* CaN [C2/m]: ML-HSE reflectance below the gap 0.179
* BaNbSbO$_6$ [P$\bar{3}$1c]: ML-HSE reflectance below the gap 0.093
* Ag$_3$Sc(BO$_3$)$_2$ [P2$_1$/c]: ML-r²SCAN reflectance below the gap 0.122
* ordered CsNaAl$_{0.5}$Ga$_{0.5}$H$_5$ [R$\bar{3}$m]: ML-HSE reflectance below the gap 0.076
* Sr$_6$Ca$_5$O$_{15}$ [P2$_1$3]: ML-r2SCAN+U and HSE06 reflectance below the gap 0.074
* Ta6Sb2Se3S9O56 [Pc]: ML-HSE reflectance below the gap 0.075
* ordered MnIn$_{0.5}$Al$_{0.5}$Se$_{0.5}$S$_{1.5}$ [P1]: ML-r²SCAN reflectance below the gap 0.196
* Li$_2$CrF$_4$ [P222$_1$]: ML-r2SCAN+U and HSE06 reflectance below the gap 0.0360
* SrCdF$_4$ [Fm$\bar{3}$m]: ML-r²SCAN reflectance below the gap 0.0428
* BiV3O9 [C2]: ML-HSE reflectance below the gap 0.104
* cubic CaHfF$_6$: ML-r²SCAN reflectance below the gap 0.0255
* GeSeS [C2]: ML-r²SCAN reflectance below the gap 0.168
* BaGaMoO$_5$ [C2/c]: ML-HSE reflectance below the gap 0.146
* Ge$_{23}$MoN$_{32}$ [R$\bar{3}$m]: ML-HSE reflectance below the gap 0.185
* Sr$_2$LuSbO$_6$ [C2/m]: ML-r2SCAN+U and HSE06 reflectance below the gap 0.096
* HfMo$_2$O$_8$ [C2/c]: ML-r²SCAN reflectance below the gap 0.129
* PbAsSi$_5$O$_2$N$_7$ [P1]: ML-HSE reflectance below the gap 0.118
* Li$_2$MgV$_2$FeNi$_2$O$_{10}$ [Pnma]: ML-r2SCAN+U and HSE06 reflectance below the gap 0.112
* La3AlO6 [R-3]: ML-HSE reflectance below the gap 0.104
* Sr2GdMoO6 [C2/m]: ML-r2SCAN+U and HSE06 reflectance below the gap 0.125
* LiCOAs4H [P-1]: ML-r²SCAN reflectance below the gap 0.198
* ordered SrHf$_{0.75}$Zr$_{0.25}$O$_3$ [P$\bar{1}$]: ML-r²SCAN reflectance below the gap 0.116
* Zn2In3CrSe8 [R-3m]: ML-r2SCAN and HSE06 reflectance below the gap 0.229
* InPHF$_5$ [P$\bar{3}$m1]: ML-r2SCAN and r2SCAN+rVV10 reflectance below the gap 0.0539